Estimated by a model fitted to DFT

According to ML-HSE06, silicon diffusing interstitially in rhombohedral lithium tantalate (+4 charge state) has a migration barrier of 2.67 eV.

According to surrogate r2SCAN, arsenic diffusing interstitially in rutile titanium dioxide (+3 charge state) has a migration barrier of 1.16 eV.

At the ML-r2SCAN level, carbon diffusing interstitially in wurtzite beryllium oxide (neutral) shows a migration barrier of 1.77 eV.

At the estimated r2SCAN level, N migration by the interstitial mechanism in SnO2 (space group P42/mnm) (rutile, charge -3) shows a migration barrier of 1.39 eV.

According to ML-r2SCAN, Ni migration by the vacancy mechanism in SiC (space group P63mc) (4H, on Si's site, paired with a vacancy of Si, charge -2) has a migration barrier of 3.43 eV.

At the surrogate r2SCAN level, gallium diffusing interstitially in zinc blende ZnS (+3 charge state) shows a migration barrier of 1.36 eV.

At the ML-estimated r2SCAN level, Ti migration by the interstitial mechanism in In2O3 (space group Ia-3) (bixbyite, charge +2) shows a migration barrier of 1.61 eV.

At the surrogate HSE06 level, P migration by the interstitial mechanism in CdTe (space group F-43m) (zinc-blende, charge -1) shows a migration barrier of 0.76 eV.